Approximate values from a learned model for possibly hypothetical materials

We ran ML-r2SCAN+rVV10 with HSE06 band edges on the Zn(0001)–rock salt-structured LiF(110) interface and found that its Ec − EF at the interface is 5.71 eV.
When the Cr(110)–matlockite-structured BiOCl(001) interface is calculated with ML-r2SCAN+rVV10 with HSE06 band edges, the Ec − EF at the interface is -0.05 eV.
When the W(110)–K2NiF4-structured Sr2TiO4(001) interface is calculated with ML-r2SCAN+rVV10 with HSE06 band edges, the Ec − EF at the interface is -0.19 eV.
When Pd(111) on MgO(001) (rock salt structure) is calculated with ML-r2SCAN+rVV10 with HSE06 band edges, the Ec − EF at the interface is 4.13 eV.
We ran ML-r2SCAN+rVV10 with HSE06 band edges on CuPd(110) on ZrO2-ended BaZrO3(001) (cubic perovskite structure) and found that its Ec − EF at the interface is 2.08 eV.
When the CoAl(110)–fluorite-structured CdF2(111) interface is calculated with ML-r2SCAN+rVV10 with HSE06 band edges, the Ec − EF at the interface is 0.22 eV.
We ran ML-r2SCAN+rVV10 with HSE06 band edges on the Cd(0001)–monoclinic tungsten trioxide-structured WO3(001) interface and found that its Ec − EF at the interface is 0.30 eV.
When the Hf(0001)–BaO-terminated cubic perovskite-structured BaTiO3(001) interface is calculated with ML-r2SCAN+rVV10 with HSE06 band edges, the Ec − EF at the interface is 0.02 eV.
When W(110) on CaWO4(001) (scheelite structure) is calculated with ML-r2SCAN+rVV10 with HSE06 band edges, the Ec − EF at the interface is 1.36 eV.
We ran ML-r2SCAN+rVV10 with HSE06 band edges on the Ru(0001)–rock salt-structured NaF(001) interface and found that its Ec − EF at the interface is 4.35 eV.
When the CuAu(101)–GeO2(110) (rutile type) interface is calculated with ML-r2SCAN+rVV10 with HSE06 band edges, the Ec − EF at the interface is 0.52 eV.
We ran ML-r2SCAN+rVV10 with HSE06 band edges on the CuZn(110)–Sn-terminated orthorhombic perovskite-structured SrSnO3(010) interface and found that its Ec − EF at the interface is 0.90 eV.
When the Pt(001)–M′-fergusonite-structured YTaO4(−111) interface is calculated with ML-r2SCAN+rVV10 with HSE06 band edges, the Ec − EF at the interface is 2.59 eV.
When the Pd(111)–lithium niobate-structured LiTaO3(11−20) interface is calculated with ML-r2SCAN+rVV10 with HSE06 band edges, the Ec − EF at the interface is 1.97 eV.
When the Tl(0001)–HfO2(001) (tetragonal zirconia type) interface is calculated with ML-r2SCAN+rVV10 with HSE06 band edges, the Ec − EF at the interface is 1.26 eV.
When Bi(0001) on Zr-ended SrZrO3(101) (orthorhombic perovskite structure) is calculated with ML-r2SCAN+rVV10 with HSE06 band edges, the Ec − EF at the interface is 2.61 eV.
We ran ML-r2SCAN+rVV10 with HSE06 band edges on Zn(0001) on Sc2Si2O7(110) (thortveitite structure) and found that its Ec − EF at the interface is 1.71 eV.
When the Re(0001)–rock salt-structured NaF(110) interface is calculated with ML-r2SCAN+rVV10 with HSE06 band edges, the Ec − EF at the interface is 3.28 eV.
We ran ML-r2SCAN+rVV10 with HSE06 band edges on the Pd(001)–wurtzite-structured ZnO(11−20) interface and found that its Ec − EF at the interface is 0.53 eV.
When the Re(0001)–scheelite-structured BaWO4(001) interface is calculated with ML-r2SCAN+rVV10 with HSE06 band edges, the Ec − EF at the interface is 1.95 eV.
We ran ML-r2SCAN+rVV10 with HSE06 band edges on the Au(001)–ilmenite-structured MgTiO3(10−14) interface and found that its Ec − EF at the interface is 1.67 eV.
We ran ML-r2SCAN+rVV10 with HSE06 band edges on Cu(001) on BaF2(110) (fluorite structure) and found that its Ec − EF at the interface is 3.67 eV.
When the Pb(111)–olivine-structured BeAl2O4(100) interface is calculated with ML-r2SCAN+rVV10 with HSE06 band edges, the Ec − EF at the interface is 4.86 eV.
We ran ML-r2SCAN+rVV10 with HSE06 band edges on the Ca(001)–lithiophosphate-structured Li3PO4(010) interface and found that its Ec − EF at the interface is 2.29 eV.